Values estimated by a neural network for possibly hypothetical materials

With ML-r2SCAN meta-GGA, we obtain for RhPt7Al2Sb2 (space group I4/mmm) an estimated band gap with SOC of 0.00 eV. With ML-r2SCAN meta-GGA, we obtain for Rh₃NbBa₂As₄ (space group #115) an elastic constant C13 of 70 GPa.